# Values estimated by a neural network for possibly hypothetical materials (not simulated directly)

[ML-r2SCAN+rVV10] CsLaSe2 in R-3m: basal-plane hole effective mass = 0.84 m0
[ML-r2SCAN] Tl2Al2Bi2O7 in P-3m1, #164: basal-plane hole effective mass = 3.6 m0
[ML-r2SCAN] Mg2Ga3ScS8 in R-3m, #166: basal-plane hole effective mass = 1.10 m0
[ML-r2SCAN] Li3Ir2Br9 in P6_3/mmc, #194: basal-plane hole effective mass = 3.5 m0